Estimated by a model fitted to DFT

ML-HSE06 gives substitutional C on the Te sublattice paired with a N interstitial in ZnTe [F-43m] (remark: shallow levels aren't counted) a E_C − ε(+1/0) of 2.09 eV.
ML-estimated HSE06 gives In replacing a Ge atom next to a Ta atom occupying a Ge site in quartz-type GeO2 a Fermi-level-dependent binding energy at the conduction band's bottom of 0.5 eV.
ML-estimated HSE06 gives a complex of substitutional Cu on the Si site and Y on the Si sublattice at nearest-neighbour separation in alpha-quartz SiO2 [P3221] a binding energy (positive if they attract) (Fermi level at the valence band's top) of 1.69 eV.
ML-r2SCAN gives strontium hopping via vacancies in GaSb [F-43m] (zinc-blende, on Ga's site, paired with a vacancy of Ga, charge -4) an energy barrier for diffusion (excluding formation) of 2.24 eV.